Estimated by a model fitted to DFT

## RuAl(111) (Pm-3m) on Ru<sub>7</sub>B<sub>3</sub>(0001) (P6<sub>3</sub>mc)
ML-estimated r²SCAN+rVV10 results
work of separation: 4.7 J/m^2

## I4/m Ti5Te4(110) on Im-3m Ta(110)
ML-estimated r²SCAN+rVV10 results
work of separation: 2.27 J/m^2

## CuSe<sub>2</sub>(010) (Pnnm) on Ti<sub>2</sub>O(10-10) (P-3m1)
ML-estimated r²SCAN+rVV10 results
work of separation: 4.65 J/m^2

## Nb<sub>3</sub>B<sub>4</sub>(001) (Immm) on ZnFe<sub>2</sub>O<sub>4</sub>(110) (Fd-3m)
ML-estimated r²SCAN+rVV10 results
remark: this method failed a lab check: work of separation
work of separation: 2.54 J/m^2

## Pm-3m LuPd(110) on Im-3m Na(110)
ML-estimated r²SCAN+rVV10 results
work of separation: 0.99 J/m^2

## InBi(102) (P4/nmm) on W<sub>5</sub>Si<sub>3</sub>(101) (I4/mcm)
ML-estimated r²SCAN+rVV10 results
work of separation: 2.05 J/m^2

## Zr<sub>5</sub>Ge<sub>3</sub>(10-10) (P6<sub>3</sub>/mcm) on Nb<sub>5</sub>Se<sub>4</sub>(100) (I4/m)
ML-estimated r²SCAN+rVV10 results
work of separation: 1.6 J/m^2

## Co<sub>2</sub>AlSi<sub>2</sub>(11-20) (P-3m1) on TiW(100) (Fd-3m) [bcc (100)]
ML-estimated r²SCAN+rVV10 results
work of separation: 3.8 J/m^2

## Fm-3m Al(111) on I4/mmm Ba2SnO4(001)
ML-estimated r²SCAN+rVV10 results
remark: this method failed a lab check: work of separation
work of separation: 1.11 J/m^2

## AcH<sub>2</sub>(111) (Fm-3m) on BaWO<sub>4</sub>(112) (I4<sub>1</sub>/a)
ML-estimated r²SCAN+rVV10 results
remark: this method failed a lab check: work of separation
work of separation: 0.86 J/m^2

## Pb(111) deposited on V-terminated SrVO<sub>3</sub>(001)
ML-estimated r²SCAN+rVV10 results
remark: this method has passed no lab check, and failed one on pairs that react
work of separation: 0.66 J/m^2

## LaB<sub>6</sub>(111) (Pm-3m) on Ag<sub>2</sub>SeO<sub>4</sub>(001) (Fddd)
ML-estimated r²SCAN+rVV10 results
remark: this method failed a lab check: work of separation
work of separation: 1.41 J/m^2

## Im-3m K(100) on Pnma Sb2S3(100)
ML-estimated r²SCAN+rVV10 results
remark: this method failed a lab check: work of separation
work of separation: 0.76 J/m^2

## Pd<sub>4</sub>S(001) (P-42<sub>1</sub>c) on Zr<sub>2</sub>Si(101) (I4/mcm)
ML-estimated r²SCAN+rVV10 results
work of separation: 4.66 J/m^2

## Al(111) (Fm-3m) on TiTc(110) (Pm-3m)
ML-estimated r²SCAN+rVV10 results
work of separation: 4.26 J/m^2

## HfW<sub>2</sub>(110) (Fd-3m) on Nb<sub>3</sub>Te<sub>4</sub>(10-10) (P6<sub>3</sub>/m)
ML-estimated r²SCAN+rVV10 results
work of separation: 3.13 J/m^2